Sc₂GeWO₈ (I4̄); ML-DFT (r2SCAN); mh* (∥ c): 8.4 m_0
RbKAl₂Br₈ (R3̄); ML-r2SCAN+rVV10; mh* (∥ c): 8.2 m_0
Ni2Sc2O5 (P-3); ML-r2SCAN+U; mh* (∥ c): 7.3 m_0
Sr14Ca7W8O45 (P-1); ML-DFT (r2SCAN); mh* (∥ c): 8.9 m_0
Yb2MgO4 (I41/a); ML-DFT (r2SCAN); mh* (∥ c): 3.8 m_0
RbK₂BAs₂ (C2/c); ML-r2SCAN+rVV10; mh* (∥ c): 1.06 m_0
Cs₂K₂Hf₂TlI₉Cl₆ (R3); ML-r2SCAN+rVV10; mh* (∥ c): 3.7 m_0
GaRuO3 (R-3); ML-r2SCAN+rVV10; mh* (∥ c): 4.1 m_0
Cd3Zn2OSe4 (Imm2); ML-r2SCAN+rVV10; mh* (∥ c): 1.70 m_0
Nd₇YMn₈Ga₈O₄₀ (Cmc2₁); ML-r2SCAN+U; mh* (∥ c): 6.5 m_0
MnVAsO₆ (P3̄1c); ML-r2SCAN+U; mh* (∥ c): 2.01 m_0
RbAgZnO2 (Cmme); ML-r2SCAN+rVV10; mh* (∥ c): 1.80 m_0
Al6Cd3SnPt2O18 (R3); ML-r2SCAN+U; mh* (∥ c): 4.0 m_0
TlAsSe₂ (R3̄m); ML-r2SCAN+rVV10; mh* (∥ c): 0.185 m_0
MgTiO₃ (P2₁/c); ML-DFT (r2SCAN); mh* (∥ c): 4.1 m_0
BaPt(PO₄)₂ (P3̄); ML-DFT (r2SCAN); mh* (∥ c): 3.5 m_0
Cs₂MoO₃ (P3̄m1); ML-DFT (r2SCAN); mh* (∥ c): 5.5 m_0
CuMoSbO₆ (P4₂nm); ML-r2SCAN+U; mh* (∥ c): 11.4 m_0
FeSnVF6 (P-31c); ML-r2SCAN+U; mh* (∥ c): 20.2 m_0
Mn₃In₂Cr₁₂Se₂₄ (I4̄m2); ML-DFT (r2SCAN); mh* (∥ c): 3.1 m_0
BaK2UO4 (I-4m2); ML-DFT (r2SCAN); mh* (∥ c): 11.4 m_0
C10H4Fe2O7La (P-1); ML-r2SCAN+rVV10; mh* (∥ c): 13.0 m_0
CdPSe (Pca2₁); ML-DFT (r2SCAN); mh* (∥ c): 0.64 m_0
Sr4MgCu2SeO5 (Cmc21); ML-DFT (r2SCAN); mh* (∥ c): 4.8 m_0
LaGdCu2O4 (P21); ML-DFT (r2SCAN); mh* (∥ c): 6.6 m_0
P8Se5S15 (Fdd2); ML-r2SCAN+rVV10; mh* (∥ c): 3.9 m_0
TbLaNpN₄ (I4mm); ML-DFT (r2SCAN); mh* (∥ c): 5.8 m_0
SrMn2P2 (I4/mmm); ML-DFT (r2SCAN); mh* (∥ c): 0.74 m_0
Cs₃Rb₁₂In₈I₂₇ (C2/c); ML-r2SCAN+rVV10; mh* (∥ c): 6.0 m_0
NaCaCl3 (R-3); ML-r2SCAN+rVV10; mh* (∥ c): 3.8 m_0
C₁₆H₁₅FP₂Ti (C2/c); ML-r2SCAN+rVV10; mh* (∥ c): 4.9 m_0
Cu₂SnSe₃S (Pbam); ML-r2SCAN+rVV10; mh* (∥ c): 1.92 m_0